# Values estimated by a neural network for known or invented materials (not calculations)

When La5Si4 (P-6) is calculated with ML-DFT-r2SCAN (remark: without LO-TO splitting), the highest-frequency Γ mode without LO–TO splitting is 286 cm⁻¹.
We ran ML-DFT-r2SCAN on Sr4Nb2O9 (P-3c1) (remark: without LO-TO splitting) and found that its highest-frequency Γ mode without LO–TO splitting is 749 cm⁻¹.
We ran ML-DFT-HSE06 on AgAl₆V₃O₂₀ (No. 5) (remark: without LO-TO splitting) and found that its highest-frequency Γ mode without LO–TO splitting is 1143 cm⁻¹.
When ScCuB₅O₁₀ (No. 72) is calculated with ML-DFT-r2SCAN (remark: without LO-TO splitting), the highest-frequency Γ mode without LO–TO splitting is 1487 cm⁻¹.
We ran ML-DFT-r2SCAN on RbTlSr₂TiNb₂O₁₀ (No. 9) (remark: without LO-TO splitting) and found that its highest-frequency Γ mode without LO–TO splitting is 880 cm⁻¹.
When PuMn₄Zn₆O₁₄ (No. 38) is calculated with ML-DFT-r2SCAN (remark: without LO-TO splitting), the highest-frequency Γ mode without LO–TO splitting is 646 cm⁻¹.
When Lu(OH)3 (P63/m) is calculated with ML-DFT-r2SCAN (remark: without LO-TO splitting), the highest-frequency Γ mode without LO–TO splitting is 3775 cm⁻¹.
When Cs₂SnSiTe₄ (No. 14) is calculated with ML-r2SCAN+rVV10 (remark: without LO-TO splitting), the highest-frequency Γ mode without LO–TO splitting is 382 cm⁻¹.